MgWRu₂ (Fm3̄m); ML-r2SCAN meta-GGA; cohesive energy with SOC: 5.55 eV atom⁻¹